Tl5Na3 [Cmcm, No. 63] by ML-DFT (r2SCAN) -> absorptive part of the interband relative permittivity at 0.5 eV 101
V2MgN [R3m] by ML-r²SCAN+rVV10 -> absorptive part of the interband relative permittivity at 0.5 eV 37.5
In2Zn9Ba3 [Immm, No. 71] by ML-DFT (r2SCAN) -> absorptive part of the interband relative permittivity at 0.5 eV 86
Ba6Y2TiAlPdAu4 [Imm2] by ML-DFT (r2SCAN) -> absorptive part of the interband relative permittivity at 0.5 eV 49
SnMg2Ag8 [Pnc2, No. 30] by ML-DFT (r2SCAN) -> absorptive part of the interband relative permittivity at 0.5 eV 117
SnGa2In2Te6 [I4_1/amd, No. 141] by ML-r²SCAN+rVV10 -> absorptive part of the interband relative permittivity at 0.5 eV 7.1
Mg2Ni3La3 [P6_222, No. 180] by ML-DFT (r2SCAN) -> absorptive part of the interband relative permittivity at 0.5 eV 89
Ca2Y4Si3Pd6Au2 [R-3m, No. 166] by ML-DFT (r2SCAN) -> absorptive part of the interband relative permittivity at 0.5 eV 59
Zn5CN2 [I-4m2] by ML-DFT (r2SCAN) -> absorptive part of the interband relative permittivity at 0.5 eV 5.0
Co3Cu3Ge2 [Pmmm, No. 47] by ML-DFT (r2SCAN) -> absorptive part of the interband relative permittivity at 0.5 eV 52
Ru8PtSc3 [P3m1, No. 156] by ML-DFT (r2SCAN) -> absorptive part of the interband relative permittivity at 0.5 eV 117
Ni2O2S [I4/mmm, No. 139] by ML-DFT (r2SCAN) -> absorptive part of the interband relative permittivity at 0.5 eV 28.9
Y20Ca4Ba6Sb5As15 [P3m1, No. 156] by ML-DFT (r2SCAN) -> absorptive part of the interband relative permittivity at 0.5 eV 18.2
CuPrAsP [I4/mmm, No. 139] by ML-DFT (r2SCAN) -> absorptive part of the interband relative permittivity at 0.5 eV 21.4
Se2GaSi2 [Pmmn] by ML-DFT (r2SCAN) -> absorptive part of the interband relative permittivity at 0.5 eV 3.87
Ca8ZnCdGe6Bi7 [I-4m2, No. 119] by ML-r²SCAN+rVV10 -> absorptive part of the interband relative permittivity at 0.5 eV 36.6